Learned estimates of DFT results (not first-principles results):

We ran ML-r2SCAN on Rb$_4$Li$_4$Mg$_2$Tl$_8$S$_{15}$ (P1) and found that its direction-averaged phonon thermal conductivity of the isotopically pure crystal at 300 K from the Boltzmann transport equation with r2SCAN is 0.4 W/m-K.